Values estimated by a neural network for known or invented materials.

formula, space group, case, theory, remark, result
Ni3Ge on a ZnO (0001) substrate, -, -, ML-r2SCAN meta-GGA, -, interface energy 1.56 J/m²
"amorphous Bi–Ti–O (29.9 at.% Bi, 8.4 at.% Ti and 61.7 at.% O)", -, -, ML-r²SCAN+rVV10, a learned potential made the glass, formation energy -1.82 eV/atom
ScNiP, "P6_3/mmc, #194", -, "ML-r²SCAN, quasi-harmonic to first order", -, mean linear thermal expansion at 300 K by r2SCAN 10.5 10⁻⁶/K
SiO2 covered by Tl3Pd, -, -, ML-r2SCAN meta-GGA, a learned potential made the glass, unrelaxed work of separation 0.09 J/m²
Ba2NF (01-12) grown on tetragonal GeO2 (100), -, -, ML-r²SCAN+rVV10 with HSE06 band edges, -, valence offset (film less substrate) 3.50 eV
V (100)/1L GeS junction, -, -, ML-r²SCAN+rVV10 with HSE06 band edges, this method failed a lab check, electron barrier 1.16 eV
1L WSe2/Ti0.6Sc0.4O1.8 interface, -, -, ML-r²SCAN with hybrid band edges, a learned potential made the glass; this method failed a lab check, electron barrier 0.28 eV
Fr2S5, P212121, -, ML-r²SCAN and r²SCAN+rVV10, -, static dielectric constant 6.45
Si7H7MnN7O, "Cc, #9", -, ML-r²SCAN+rVV10, -, bulk modulus 44.0 GPa
Ga2SbSe, "P4/mmm, #123", (210) face, ML-r2SCAN meta-GGA, -, adsorption energy of NH3 by r2SCAN -0.81 eV
GeS, "R3m, #160", "S interstitial, defect formation energy minimized over growth conditions", ML-r²SCAN+rVV10 with HSE06 band edges, further charges may be stable, formation energy with Fermi level in mid gap 1.76 eV
Ti2CCl2/1L MoSe2 junction, -, -, ML-r²SCAN+rVV10 with HSE06 band edges, this method failed a lab check, electron barrier 0.92 eV
Bi0.5La0.5ScO3/Ag0.5K0.5NbO3 on SrTiO3(001), -, -, an ML model of a dielectric-dependent hybrid + spin-orbit coupling, this method failed a lab check, hole barrier from the first layer into the second 0.58 eV
Fe (110)/ZnO (11−20) (wurtzite structure), -, -, ML-r²SCAN+rVV10 with HSE06 band edges, -, electron barrier -0.10 eV
Ti4BeB2, Cmmm, -, ML-r2SCAN meta-GGA, -, formation energy -0.49 eV per atom
WPdAu, P-3m1, "Au and W on each other's sites, charge: 0", ML-r2SCAN meta-GGA, -, energy to exchange two nearby atoms 1.37 eV
FeSe4As4, "P1, #1", Te-for-As substitution, ML-r²SCAN with HSE06 band edges, further charges may be stable, transition level above valence band (0/-1) 1.18 eV
In6Al7O12, "C2/m, #12", -, ML-r2SCAN meta-GGA, -, shear modulus 57 GPa
Ba3HfF10, Cmcm, Pd on Hf's site, ML-HSE06 hybrid DFT, further charges may be stable, transition level above valence band (0/-1) 3.44 eV
HfO2 covered by PbZr, -, -, ML-r2SCAN meta-GGA, a learned potential made the glass, unrelaxed work of separation 1.36 J/m²
ZnO/In0.25Al0.375Ga0.375N on ZnO(0001), -, -, ML-HSE06 + spin-orbit coupling, this method failed a lab check, electron barrier from the first layer into the second 0.10 eV
Y7Si6Ag3Rh10, "P4/nmm, #129", -, ML-r2SCAN meta-GGA, -, estimated band gap 0.00 eV
Ag8Mg3Ga4RhF28, P1, -, ML-r2SCAN meta-GGA, -, estimated band gap 0.85 eV
Sc2NiAs, "Cmcm, #63", (010) face, an ML model of the study of adsorption in HSE06 (starting from r²SCAN's structures), -, adsorption energy of O by HSE06 0.22 eV